{"formula": "yttrium in copper at 650 K", "xc": "ML-r2SCAN", "free energy of segregation to grain boundaries [eV]": -1.43}
{"formula": "bromine in copper at 800 K", "xc": "ML-r2SCAN", "free energy of segregation to grain boundaries [eV]": -1.10}
{"formula": "Ga in Ag at 750 K", "xc": "ML-r2SCAN", "free energy of segregation to grain boundaries [eV]": -0.19}
{"formula": "magnesium in silver at 400 K", "xc": "ML-r2SCAN", "free energy of segregation to grain boundaries [eV]": -0.16}
{"formula": "Mn in Cu at 500 K", "xc": "ML-r2SCAN", "free energy of segregation to grain boundaries [eV]": -0.24}
{"formula": "thallium in iridium at 450 K", "xc": "ML-r2SCAN", "free energy of segregation to grain boundaries [eV]": -1.17}
{"formula": "barium in aluminum at 500 K", "xc": "ML-r2SCAN", "free energy of segregation to grain boundaries [eV]": -2.25}
{"formula": "platinum in rhodium at 600 K", "xc": "ML-r2SCAN", "free energy of segregation to grain boundaries [eV]": -0.22}
{"formula": "P in Pt at 450 K", "xc": "ML-r2SCAN", "free energy of segregation to grain boundaries [eV]": -1.48}
{"formula": "chlorine in molybdenum at 750 K", "xc": "ML-r2SCAN", "free energy of segregation to grain boundaries [eV]": -2.22}
{"formula": "molybdenum in rhodium at 700 K", "xc": "ML-r2SCAN", "free energy of segregation to grain boundaries [eV]": -0.16}
{"formula": "tungsten in platinum at 400 K", "xc": "ML-r2SCAN", "free energy of segregation to grain boundaries [eV]": -0.06}